Machine-learning estimates for materials that may not exist.

[ML-r2SCAN+rVV10 with HSE06 band edges] BiOI monolayer/Ta(110) interface (remark: this method failed a lab check): Schottky barrier Φn = -0.63 eV
[ML-r2SCAN+rVV10 with HSE06 band edges] InSe monolayer/Rh(100) interface (remark: this method failed a lab check): Schottky barrier Φn = 0.70 eV
[ML-r2SCAN+rVV10 with HSE06 band edges] monolayer InSe on Mo(111) (remark: this method failed a lab check): Schottky barrier Φn = 1.00 eV
[ML-r2SCAN+rVV10 with HSE06 band edges] Bi2Te3 monolayer/Tl(10-10) interface (remark: this method failed a lab check): Schottky barrier Φn = -0.81 eV
[ML-r2SCAN+rVV10 with HSE06 band edges] PbI2 monolayer/TiSe2 interface (remark: this method failed a lab check): Schottky barrier Φn = 1.26 eV
[ML-r2SCAN+rVV10 with HSE06 band edges] monolayer PbI2 on Nb(110) (remark: this method failed a lab check): Schottky barrier Φn = 1.08 eV
[ML-r2SCAN+rVV10 with HSE06 band edges] monolayer α-In2Se3 (octahedral In down) on As(01-12) (remark: this method failed a lab check): Schottky barrier Φn = -0.33 eV
[ML-r2SCAN+rVV10 with HSE06 band edges] Bi2Se3 monolayer/Co(0001) interface (remark: this method failed a lab check): Schottky barrier Φn = -0.80 eV
[ML-r2SCAN+rVV10 with HSE06 band edges] Sb2Te3 monolayer/TaSe2 interface (remark: this method failed a lab check): Schottky barrier Φn = 0.56 eV
[ML-r2SCAN+rVV10 with HSE06 band edges] monolayer MoSe2 on 1T-TaSe2 (remark: this method failed a lab check): Schottky barrier Φn = 1.13 eV
[ML-r2SCAN+rVV10 with HSE06 band edges] monolayer arsenene on Mo(111) (remark: this method failed a lab check): Schottky barrier Φn = 1.10 eV
[ML-r2SCAN+rVV10 with HSE06 band edges] GaS monolayer/Nb(110) interface (remark: this method failed a lab check): Schottky barrier Φn = 1.51 eV
[ML-r2SCAN+rVV10 with HSE06 band edges] Bi2Te3 monolayer/Au(111) interface (remark: this method failed a lab check): Schottky barrier Φn = -0.60 eV
[ML-r2SCAN+rVV10 with HSE06 band edges] monolayer PbI2 on Zn(10-10) (remark: this method failed a lab check): Schottky barrier Φn = 0.01 eV
[ML-r2SCAN+rVV10 with HSE06 band edges] monolayer InSe on Ru(10-11) (remark: this method failed a lab check): Schottky barrier Φn = 0.98 eV
[ML-r2SCAN+rVV10 with HSE06 band edges] monolayer PdS2 on MoSi2(110) (remark: this method failed a lab check): Schottky barrier Φn = 0.67 eV